A machine-learned model estimated all of the following values to approximate the stated functional; they are not calculations or measurements. Some random noise has been added.

Evaluating the interfacial dopant segregation energy for an interstitial Cr atom at the junction of Hf5Ge3 (Mn5Si3 type) and Si(111) (remark: an idealized interface) with surrogate r2SCAN gives -2.4 eV.
Property: energy of segregation (dopant at the optimal interface site minus dopant in the semiconductor); system: one F atom in an interstitial position located at the SiGe3(001)/amorphous Hf0.7Ga0.3O1.85 boundary (remark: an idealized interface; a learned potential made the glass); surrogate r2SCAN value: -1.1 eV.
With exchange and correlation described by surrogate r2SCAN, the segregation energy for Zn on the Si sublattice at the plane of contact between YZn (relaxed from COD 1541248) and Si(001) (remark: an idealized interface) is -1.54 eV.
If surrogate r2SCAN is used for a single Pd interstitial where La meets Si(001) (remark: an idealized interface), the resulting segregation energy (best interface site versus semiconductor bulk, negative values favour pile-up) is about -1.67 eV.
In the surrogate r2SCAN description of Bi at a site normally held by Si at the Ni3Sb (relaxed from COD 1537947)/Si(001) interface (remark: an idealized interface), the segregation energy (minimum dopant energy over interface sites minus its energy within the semiconductor) is -1.1 eV.
In this work, the interface segregation energy (referenced to the dopant inside the semiconductor, negative if the best interface site attracts it) for one Al atom in place of a host Si atom at the interface between HfNi2Si2 and Si(111) (remark: an idealized interface) at the surrogate r2SCAN level is -1.0 eV.
In the surrogate r2SCAN description of the Al_i defect at the SiGe(110) face beneath a layer of SrSi (remark: an idealized interface), the best-site segregation energy (interface minus semiconductor interior) is -2.6 eV.
As for the P-on-Si substitution at the interface of ScSb on Si(001) (remark: an idealized interface), the interface segregation energy (lowest-energy interface site minus semiconductor bulk site) with surrogate r2SCAN comes out at -1.1 eV.
For one Sc atom in an interstitial position at the interface of Ni5Ga3 on Si(001) (remark: an idealized interface), the surrogate r2SCAN dopant segregation energy is -2.78 eV.
When S on a host lattice site sitting between the amorphous Hf0.7Al0.3O1.59N0.18 film and the SiGe(001) surface (remark: an idealized interface; a learned potential made the glass) is treated with surrogate r2SCAN, the minimum segregation energy (interface minus semiconductor interior, at the most favourable site) is about -1.24 eV.
For reference, the surrogate r2SCAN dopant segregation energy (best interface site relative to the semiconductor interior, negative if the interface is preferred) for the O interstitial at the buried interface of ZrPt3-covered Si(111) (remark: an idealized interface) is -1.39 eV.
